According to ML-r2SCAN+rVV10, In₄BeO₇ (space group P3̄m1) has a mean electron mass of 0.257 electron masses.
According to ML-r2SCAN, YTe (space group P6₃/mmc) has an energy of formation of -1.55 eV per atom.
At the ML-r2SCAN+U+rVV10 level, GaCaMoCl6 (space group P-31c) shows a hole mass of 1.44 m_e.
At the ML-r2SCAN level, GaTl₂MgAsSe₄ (space group C2) shows an electronic permittivity of 8.1.
According to ML-r2SCAN, the neutral Mg vacancy in BaMg₂BN₃ (space group P4/mmm) (Mg-rich) has a defect formation energy of 3.17 eV.
According to ML-r2SCAN, Rh₃Co₃Nb₂ (space group Pmmm) has a shear modulus of 113 GPa.
At the ML-r2SCAN level, the (001) ScGeSb surface (space group P4/nmm) shows a surface energy of 0.59 J/m².
According to ML-r2SCAN, AuPd₃B (space group Pm3̄m) has a shear modulus of 45.7 GPa.
At the ML-r2SCAN level, the (11-20) surface of Ti2Ru3Al2 (space group R3m) shows a surface energy of 2.43 J/m².
According to ML-r2SCAN, the TaAl₃/6H-SiC(0001̄) interface has an interface energy of 1.75 J/m².
At the ML-r2SCAN+rVV10 with HSE06 band edges level, O on the As site in In₂CdGeAs₄ (space group I4̄2m) (remark: further charges may be stable) shows a transition level above valence band (+1/0) of 0.44 eV.
According to ML-r2SCAN+rVV10, HfSiS/single-layer GaSe has a unrelaxed work of separation of 0.27 J/m².